Surrogate-model predictions

Q: What does ML-predicted r2SCAN+rVV10 give for Sr(111) on BaO(001) (rock salt structure) (remark: this method failed a lab check: a work of adhesion's change between two substrates)?
A: The work of separation W_sep is 0.66 J m⁻².

Q: What does ML-predicted r2SCAN+rVV10 give for F-43m GaP(111)B on P-3m1 SnSe2(0001)?
A: The work of separation W_sep is 0.46 J m⁻².

Q: What does ML-predicted r2SCAN+rVV10 give for Yb(110) on top of TiGa3(112)?
A: The work of separation W_sep is 1.82 J m⁻².

Task: estimate the ML-predicted r2SCAN+rVV10 result for YbIn(110) on top of ScTaO4(010) (remark: this method failed a lab check: work of separation).
Answer: work of separation W_sep 1.63 J m⁻²

Q: What does ML-predicted r2SCAN+rVV10 give for Ba(110)/Ga2O3(100) (β-gallia structure) (remark: this method failed a lab check: a work of adhesion's change between two substrates)?
A: The work of separation W_sep is 1.21 J m⁻².

Task: estimate the ML-predicted r2SCAN+rVV10 result for Au(111) on TiO2(001) (anatase structure) (remark: this method failed a lab check: a work of adhesion's change between two substrates).
Answer: work of separation W_sep 0.64 J m⁻²

Task: estimate the ML-predicted r2SCAN+rVV10 result for Fm-3m HfN(100) on Fm-3m NaH(100) (remark: this method failed a lab check: work of separation).
Answer: work of separation W_sep 0.62 J m⁻²

Task: estimate the ML-predicted r2SCAN+rVV10 result for CuAl2(101) on top of HgF2(100) (remark: this method failed a lab check: work of separation).
Answer: work of separation W_sep 3.37 J m⁻²

Q: What does ML-predicted r2SCAN+rVV10 give for TiC(100) on top of LiAlSi(100) (remark: this method failed a lab check: work of separation)?
A: The work of separation W_sep is 2.33 J m⁻².

Q: What does ML-predicted r2SCAN+rVV10 give for Fm-3m VN(100) on Fm-3m ScSe(100)?
A: The work of separation W_sep is 1.18 J m⁻².

Task: estimate the ML-predicted r2SCAN+rVV10 result for P63/mmc Hf(10-11) on P63/mmc LaSeF(10-10) (remark: this method failed a lab check: work of separation).
Answer: work of separation W_sep 1.26 J m⁻²

Q: What does ML-predicted r2SCAN+rVV10 give for Mo3Si(111) on top of KSmS2(0001) (remark: this method failed a lab check: work of separation)?
A: The work of separation W_sep is 0.52 J m⁻².

Task: estimate the ML-predicted r2SCAN+rVV10 result for CoGe(001) on top of AgLaOS(001) (remark: this method failed a lab check: work of separation).
Answer: work of separation W_sep 2.3 J m⁻²

Task: estimate the ML-predicted r2SCAN+rVV10 result for LuMg(111) on top of cubic C(111) (remark: this method failed a lab check: work of separation).
Answer: work of separation W_sep 4.74 J m⁻²

Task: estimate the ML-predicted r2SCAN+rVV10 result for Al(001) on RhSi(001) (FeSi structure) (remark: this method has passed no lab check, and failed one on pairs that react).
Answer: work of separation W_sep 2.58 J m⁻²

Task: estimate the ML-predicted r2SCAN+rVV10 result for Ni3P(110) on top of β-W(110).
Answer: work of separation W_sep 4.44 J m⁻²